ML-r2SCAN+rVV10 gives amorphous Ba63Zr37 oxide (remark: a learned potential made the glass) a Young's modulus of 54 GPa.